Machine-learning estimates, not calculations

{"formula": "monoclinic HfO2", "sg": "P21/c, no. 14", "case": "Ba-Ag pair (Ba_{Hf}–Ag_{Hf})", "xc": "ML-predicted HSE", "binding energy (positive if they attract) (Ag_Hf(-3) + Ba_Hf(-2) → Ag_Hf–Ba_Hf(-5)) [eV]": -0.67}
{"formula": "alpha-GaN", "case": "F-C pair (F_{i}–C_{Ga})", "xc": "surrogate HSE", "binding energy (positive if they attract) (Fermi level at mid-gap) [eV]": 1.48}